Estimates, from a fitted model

For each compound: ML-estimated Poissons ratio; ML-estimated thermal conductivity κ [W/(m K)]
La2Ni9P | 0.32 17
Cu3Ge2Se5 | 0.31 2.0
KN8 | 0.29 2.4
O7Pb2Y2 | 0.29 1.8